Estimated by a model fitted to DFT

gallium arsenide GaAs, P–As complex (PGa–AsGa) / ML-predicted HSE06 hybrid DFT (remark: shallow levels aren't counted) / (+/0) level relative to the valence band maximum: 0.85 eV